Pa3CuSnS7 (space group P63), neutral Cu vacancy, Cu-rich
functional: ML-r2SCAN
defect formation energy: 0.52 eV